| Crystal | Space group | Functional | m$_{e}$* [m_e] |
|---|---|---|---|
| Pb4SeS3 | R-3m | ML-r2SCAN | 0.179 |
| BiAgTaGdO$_{6}$ | P$\bar{1}$, no. 2 | ML-r2SCAN | 0.87 |
| Zr2Ni2GaBi | I-42d | ML-r2SCAN | 0.69 |
| C$_{15}$H$_{12}$N$_{2}$OS | P$\bar{1}$, no. 2 | ML-r²SCAN+rVV10 | 5.9 |
| Ac$_{5}$Tm$_{5}$Lu$_{6}$O$_{24}$ (actinium thulium lutetium oxide) | C2/m, no. 12 | ML-r2SCAN | 0.60 |
| Sc2CrF8 | C2/m | ML-r²SCAN+U | 3.6 |
| ScSeO | P$\bar{1}$, no. 2 | ML-r2SCAN | 0.68 |
| Hf$_{2}$TiSnO$_{8}$ (hafnium titanium tin oxide) | P2, no. 3 | ML-r²SCAN+rVV10 | 4.4 |
| perovskite praseodymium orthogallate | - | ML-r²SCAN+rVV10 | 0.45 |
| ordered Sr$_{0.75}$Ca$_{0.25}$Te | P4/mmm, no. 123 | ML-r²SCAN+rVV10 | 0.37 |
| LiK$_{3}$Zn$_{2}$F$_{8}$ (lithium potassium zinc fluoride) | P1, no. 1 | ML-r2SCAN | 0.61 |
| Ag$_{3}$MnSeOF$_{6}$ | P$\bar{1}$, no. 2 | ML-r²SCAN+U+rVV10 | 2.22 |
| MgNb2VO6F2 | C2/c | ML-r²SCAN+U | 3.8 |
| CaInGaF$_{6}$ (calcium indium gallium fluoride) | P312, no. 149 | ML-r2SCAN | 0.79 |
| Na5SmW4O16 | I-4m2 | ML-r2SCAN | 1.84 |
| C$_{12}$H$_{14}$N$_{2}$Ca$_{4}$S | C222$_{1}$, no. 20 | ML-r²SCAN+rVV10 | 2.16 |
| LiUF6 | C2 | ML-r²SCAN+rVV10 | 23.5 |
| C$_{4}$H$_{10}$ClNO$_{3}$ | P2$_{1}$, no. 4 | ML-r²SCAN+rVV10 | 4.7 |
| KGdTe$_{2}$ (potassium gadolinium telluride) | R$\bar{3}$m, no. 166 | ML-r²SCAN+rVV10 | 0.61 |
| HgNi$_{2}$F$_{6}$ (mercury nickel fluoride) | P$\bar{3}$1m, no. 162 | ML-r²SCAN+U | 0.51 |
| Ra2NiWO6 | C2/m | ML-r2SCAN | 3.1 |
| Rb$_{3}$InSb$_{2}$ (rubidium indium antimonide) | Ibam, no. 72 | ML-r²SCAN+rVV10 | 0.222 |
| Rh$_{3}$O$_{3}$N | R$\bar{3}$m, no. 166 | ML-r2SCAN | 1.17 |
| Rb$_{11}$Si$_{4}$Bi$_{5}$O$_{18}$ | Cmcm, no. 63 | ML-r2SCAN | 1.57 |